Task: estimate the ML-HSE result for C10H8SbCl3O2 (space group P-1).
Answer: predicted VBM–CBM gap 3.62 eV